Estimated by a model fitted to DFT

{"formula": "monoclinic HfO2", "case": "interstitial Cu next to interstitial O", "xc": "ML-estimated HSE06", "neutral-state association energy [eV]": 3.91}
{"formula": "silicon", "case": "nearest-neighbour configuration of one F atom in an interstitial position and the Be-on-Si substitution", "xc": "estimated HSE06", "binding energy (positive if they attract) (Be_Si(-2) + F_i(+1) → Be_Si–F_i(-1)) [eV]": 1.65}
{"formula": "germanium", "case": "complex of indium in place of one germanium atom and an extra, interstitial carbon atom", "xc": "ML-predicted HSE06", "binding energy of the complex formed via In_Ge(-1) + C_i(0) → In_Ge–C_i(-1) [eV]": 0.47}
{"formula": "4H-SiC", "case": "Bi on C's site next to interstitial Ni", "xc": "ML-predicted HSE06", "binding energy (positive if they attract) (between neutral defects) [eV]": 0.77}